Estimated by a model fitted to DFT

[surrogate r2SCAN+rVV10] Pnma TiB(210) on Pmmn TaNi3(010): work of separation = 5.38 J/m²